Estimated by a model fitted to DFT

| formula | method | remark | work of separation (WoS) [J m-2] |
|---|---|---|---|
| Pm-3m BaNbO3(110) on Fm-3m Li2Te(111) | surrogate r2SCAN+rVV10 | this method failed a lab check: work of separation | 0.67 |
| hexagonal NbN (10-12) on orthorhombic Y3Ge5 (001) | surrogate r2SCAN+rVV10 | - | 3.25 |